Estimated by a model fitted to DFT

Calculations on R-3m Ti5Al2C3(0001) on R-3m Cs2O(10-14) with surrogate r²SCAN+rVV10 (remark: this method failed a lab check: work of separation) yield a work of interfacial separation of 2.06 J/m^2.

Calculations on Pnma Pd3B(010) on Pm-3m RuAl(111) with surrogate r²SCAN+rVV10 yield a work of interfacial separation of 3.93 J/m^2.

With surrogate r²SCAN+rVV10, we obtain for P4/nmm BiOCl(001) on R-3m RbLaO2(0001) a work of interfacial separation of 0.26 J/m^2.

With surrogate r²SCAN+rVV10, we obtain for a monoclinic InTaO4 (110)/orthorhombic Sc2S3 (001) stack a work of interfacial separation of 0.86 J/m^2.

Calculations on a cubic LaPb3 (100)/rhombohedral Ni3S2 (10-11) stack with surrogate r²SCAN+rVV10 yield a work of interfacial separation of 1.64 J/m^2.

With surrogate r²SCAN+rVV10, we obtain for a rhombohedral Pt3Te4 (0001)/antifluorite Na2O (111) stack (remark: this method failed a lab check: work of separation) a work of interfacial separation of 0.49 J/m^2.

Calculations on a body-centered cubic Mo (110)/cubic ZrMo2 (100) stack with surrogate r²SCAN+rVV10 yield a work of interfacial separation of 5 J/m^2.

Calculations on a body-centered cubic Mo (100)/L21 Co2FeGa (100) stack with surrogate r²SCAN+rVV10 yield a work of interfacial separation of 5.09 J/m^2.

With surrogate r²SCAN+rVV10, we obtain for a tetragonal TiGa3 (101)/orthorhombic CuSbS2 (001) stack (remark: this method failed a lab check: work of separation) a work of interfacial separation of 1.44 J/m^2.

Calculations on a cubic YbHg (100)/hexagonal Hf (10-11) stack with surrogate r²SCAN+rVV10 yield a work of interfacial separation of 2.64 J/m^2.

With surrogate r²SCAN+rVV10, we obtain for a cubic Nb3Pt (110)/pyrochlore Bi2Ru2O7 (110) stack a work of interfacial separation of 4.98 J/m^2.

With surrogate r²SCAN+rVV10, we obtain for a face-centered cubic Pd (100)/cubic CaO (100) stack (remark: this method failed a lab check: work of separation) a work of interfacial separation of 1.22 J/m^2.